Estimates for ideal, clean interfaces

[ML-estimated r2SCAN+rVV10] fcc Pd(100) on top of cubic Si(110) (remark: this method failed a lab check: work of separation): work of separation (WoS) = 4.7 J/m2
[ML-estimated r2SCAN+rVV10] Fm-3m HfC(100) on P4/mmm CuAu(110): work of separation (WoS) = 2.2 J/m2
[ML-estimated r2SCAN+rVV10] I41/amd Sn(110) on P6322 SrTa4O11(10-12) (remark: this method failed a lab check: work of separation): work of separation (WoS) = 0.9 J/m2
[ML-estimated r2SCAN+rVV10] tetragonal MnAl(201) on top of PbFCl-type CaHBr(001) (remark: this method failed a lab check: work of separation): work of separation (WoS) = 0.3 J/m2
[ML-estimated r2SCAN+rVV10] Fd-3m LaPt2(111) on C2/m NbSb2(10-1): work of separation (WoS) = 2.2 J/m2
[ML-estimated r2SCAN+rVV10] cubic Laves phase ScNi2(111) on top of MAX-phase Ti2AlN(0001): work of separation (WoS) = 4.9 J/m2
[ML-estimated r2SCAN+rVV10] Cmcm CaTi2O4(001) on P-3m1 TiS2(0001) (remark: this method failed a lab check: work of separation): work of separation (WoS) = 1.9 J/m2
[ML-estimated r2SCAN+rVV10] fcc Pt(100) on top of hexagonal WSe2(0001) (remark: this method failed a lab check: work of separation): work of separation (WoS) = 1.4 J/m2
[ML-estimated r2SCAN+rVV10] cubic LaNi2(110) on top of cubic Xe(110) (remark: this method failed a lab check: work of separation): work of separation (WoS) = 0.2 J/m2
[ML-estimated r2SCAN+rVV10] Ag(001) on top of TiO2-terminated cubic perovskite-type BaTiO3(001) (remark: this method failed a lab check: a work of adhesion's change between two substrates): interfacial cleavage energy = 1 J/m2
[ML-estimated r2SCAN+rVV10] orthorhombic CoGe2(201) on top of L21 Co2FeAl(110): work of separation (WoS) = 3.7 J/m2
[ML-estimated r2SCAN+rVV10] cubic CdTe(110) on top of orthorhombic Ag2GeO3(011): work of separation (WoS) = 1.2 J/m2